{"compound": "Hf2Co2NiRh6", "space_group": "P3m1, no. 156", "method": "ML-r²SCAN", "minimum unscreened ħω_p over polarizations [eV]": 2.73}
{"compound": "Cd2BeTe3", "space_group": "C2, no. 5", "method": "ML-r2SCAN shifted to the HSE06 gap + SOC", "predicted excess of the optical onset over the energy gap [eV]": 0.109}
{"compound": "BiO(NO3)", "space_group": "P63/mmc, no. 194", "method": "ML-r²SCAN", "hole effective mass m_h* in the (001) plane [m_e]": 2.15}
{"compound": "Cu2C4N2H4SCl2", "space_group": "P-1", "method": "ML-r2SCAN+rVV10", "predicted volume deformation potential of the minimum direct band gap [eV]": -0.02}